Neural-network predictions (not first-principles results):

[ML-r2SCAN+rVV10] R-3c Zr3O(0001) on C2/c SrAl4O7(110), fit 2: shortest film–substrate distance = 2.11 Å
[ML-r2SCAN+rVV10] film of I4/mcm pentamolybdenum trisilicide (101) on R-3m magnesium cyanamide (01-12): shortest film–substrate distance = 2.10 Å
[ML-r2SCAN+rVV10] film of Fm-3m chromium nitride (100) on Fm-3m actinium (111), coincidence cell 3: shortest film–substrate distance = 2.57 Å
[ML-r2SCAN+rVV10] film of F-43m zinc telluride (111)B on P-3m1 SrMg2As2 (0001): shortest film–substrate distance = 2.40 Å
[ML-r2SCAN+rVV10] film of Fm-3m scandium monoselenide (100) on F-43m gallium arsenide (110): shortest film–substrate distance = 2.73 Å
[ML-r2SCAN+rVV10] film of Pnma tin selenide (100) on P63/mmc zirconium (0001): shortest film–substrate distance = 2.69 Å
[ML-r2SCAN+rVV10] film of P-3m1 magnesium bromide (0001) on P3121 germanium dioxide (10-10): shortest film–substrate distance = 2.95 Å
[ML-r2SCAN+rVV10] film of P6/mmm BaAg5 (10-10) on P63/mmc molybdenum diselenide (0001): shortest film–substrate distance = 2.81 Å
[ML-r2SCAN+rVV10] film of C2/c neodymium metaborate (10-1) on I-4 Hg2GeSe4 (001): shortest film–substrate distance = 2.43 Å
[ML-r2SCAN+rVV10] film of Im-3m sodium (111) on F-43m gallium phosphide (110): shortest film–substrate distance = 2.75 Å
[ML-r2SCAN+rVV10] 4H SiC(11-20) on I4/m Ta4N5(001): shortest film–substrate distance = 1.81 Å
[ML-r2SCAN+rVV10] film of Pa-3 iron disulfide (100) on P42/mnm tin dioxide (110), coincidence cell 2: shortest film–substrate distance = 2.00 Å
[ML-r2SCAN+rVV10] film of Pm-3m potassium zinc fluoride (110) on C2/m niobium diarsenide (10-1): shortest film–substrate distance = 1.98 Å
[ML-r2SCAN+rVV10] film of Fm-3m aluminum (111) on I-42d copper gallium diselenide (110): shortest film–substrate distance = 2.42 Å
[ML-r2SCAN+rVV10] film of Fm-3m cesium hexafluorogermanate (111) on P213 ruthenium monosilicide (110): shortest film–substrate distance = 2.22 Å
[ML-r2SCAN+rVV10] I4/m Nb4N5(100) on R-3m GeSb2Te4(0001): shortest film–substrate distance = 2.94 Å